# Approximate values from a learned model for real and hypothetical materials

ML-DFT (r2SCAN) gives ordered Nb2In0.5Ga0.5C (P-6m2) a bulk over shear modulus of 1.66. ML-DFT (r2SCAN) predicts that Co0.76P0.12C0.06B0.06 glass (remark: a learned potential made the glass) has a mean coordination of 11.6. ML-hybrid DFT (HSE06) predicts that Li4OF2 (Pbam) has a predicted least direct gap of 6.78 eV. ML-r2SCAN shifted to the HSE06 gap gives Ag6HF5 (C2/m) an onset of direct absorption at 10 per μm of 3.39 eV. ML-r2SCAN+U predicts that Cu2TiV3P6O24 (P1) has an elastic constant (C12) of 97 GPa. ML-DFT (r2SCAN) gives V6TcFe (Cmmm) an elastic constant (C11) of 313 GPa. ML-DFT (r2SCAN) predicts that Cu15RuMg4 (P4/mmm) has a predicted band gap with spin-orbit coupling of 0.00 eV. ML-DFT (r2SCAN) gives RuPdAcO6 (P-31c) a distance to the next conduction band of its spin of 0.02 eV.